Estimates for ideal, clean interfaces

[ML-predicted r²SCAN+rVV10] Fm-3m Ag(100) on Pm-3m LaPd3(100): work of separation (WoS) = 3.19 J/m2